Sr₂PdZn₃Ge₄ (P4̄m2) | ML-r2SCAN | Q_LSP (−ε′/ε″) at 633 nm: 0.20
amorphous Hf₀.₈₆Zr₀.₀₇Al₀.₀₇Ox | ML-r2SCAN+rVV10 (remark: a learned potential made the glass) | ⟨CN_cation⟩: 6.33
Rb₃Y₂ScSe₆ (Pc) | ML-r2SCAN+rVV10 | estimated min. direct gap (incl. SOC): 2.33 eV
Y2SbSe (R-3m) | ML-r2SCAN+rVV10 | N(E_F): 0.369 per eV per atom
SrCoSi₄O₁₀ (P4/ncc) | ML-r2SCAN+U | zero-point energy: 92 meV/atom
ordered Sn₀.₅Ge₀.₅F₃ (Cc) | ML-DD-r2SCANH with spin-orbit coupling | energy by which the lowest direct gap exceeds the band gap with the DD-r2SCANH functional: 0.094 eV
Np₄GePb₇S₁₆ (R3) | ML-DD-r2SCANH with spin-orbit coupling | energy by which the lowest direct gap exceeds the band gap with the DD-r2SCANH functional: 0.038 eV
Ta₁₃Mn₇Nb₂₈ (P4₂/m) | ML-r2SCAN | imaginary dielectric function ε_2 (interband only) at 5 eV: 16.2